These calculated values have been blurred a little, so none is exact.

Q: What is the approximate r²SCAN+rVV10 with HSE06 band edges electron barrier from the bottom layer into the top layer for a HfSSe/Sb2Te3 heterobilayer? A: about -0.24 eV.
Note that the approximate r²SCAN+rVV10 with HSE06 band edges electron barrier from the bottom layer into the top layer for an InSe/MoSi2N4 heterobilayer is about -0.20 eV.
Note that the approximate r²SCAN+rVV10 with HSE06 band edges electron barrier from the bottom layer into the top layer for WTe2 on Mo0.25W0.75Se2 is about -0.06 eV.
For a GaS/BiBrTe heterobilayer, the electron barrier from the bottom layer into the top layer expected from approximate r²SCAN+rVV10 with HSE06 band edges is 1.37 eV.
For the electron barrier from the bottom layer into the top layer of a SnS/PtS2 heterobilayer, approximate r²SCAN+rVV10 with HSE06 band edges yields about 0.5 eV.
We consider a BiClTe/WSeTe heterobilayer, for which the approximate r²SCAN+rVV10 with HSE06 band edges electron barrier from the bottom layer into the top layer is about -1.61 eV.
Approximate r²SCAN+rVV10 with HSE06 band edges predicts the electron barrier from the bottom layer into the top layer for a HfSSe/MoS2 heterobilayer to be about -0.55 eV.
The electron barrier from the bottom layer into the top layer that approximate r²SCAN+rVV10 with HSE06 band edges assigns to a WTeSe/PtTe2 heterobilayer is -0.33 eV.
With exchange and correlation described by approximate r²SCAN+rVV10 with HSE06 band edges, the electron barrier from the bottom layer into the top layer for a WTe2/PtTeSe heterobilayer is about 0.84 eV.
